{"compound": "Ir3La4Ge", "space_group": "Pmm2", "method": "ML-r2SCAN, quasi-harmonic to first order", "mean linear thermal expansion coefficient at room temperature from r2SCAN [10⁻⁶/K]": 10.6}
{"compound": "Ni7Lu3B2", "space_group": "P6_3/mmc", "method": "ML-DFT (r2SCAN)", "K_0 [GPa]": 162}
{"compound": "Cd2SiP4O14", "space_group": "Cm", "method": "ML-r2SCAN+U", "K_0 [GPa]": 59}
{"compound": "Be2CdAs2", "space_group": "P-3m1", "method": "ML-HSEsol", "high-frequency dielectric constant ε_∞": 11.8}
{"compound": "P4_2/mnm GeO2(100) contacted by Pm-3m TmTl(100)", "method": "ML-r2SCAN+rVV10 with HSE06 band edges", "remark": "this method failed a lab check; 4f levels left out", "E_c − E_F at the interface [eV]": -0.21}
{"compound": "film of Pnma IrSi(011) on P4/nmm ThOTe(001)", "method": "ML-r2SCAN+rVV10", "remark": "this method failed a lab check", "work of interfacial separation [J/m²]": 0.62}
{"compound": "MgZr6Ge3W2", "space_group": "I-42d", "method": "ML-DFT (r2SCAN)", "intrinsic resistivity at 300 K [uOhm cm]": 118}
{"compound": "CoHgCu2S4", "space_group": "Pmn2_1", "system": "neutral Hg-site vacancy (V_Hg), mercury-rich environment", "method": "ML-DFT (r2SCAN)", "E_form [eV]": 1.62}